## ScB12 in contact with ZnO (000-1)
ML-r²SCAN results
interface energy: -1.78 J/m²

## AlTe6O3 in P6_3/mmc, (10-13) surface
ML-r²SCAN results
surface energy: 0.14 J/m²

## Zn (10-10)/1L SnSe2 junction
ML-r2SCAN+rVV10 results
unrelaxed work of separation: 0.64 J/m²

## Mn6Sn5 in C2/c
ML-r²SCAN results
energy of formation: 0.00 eV per atom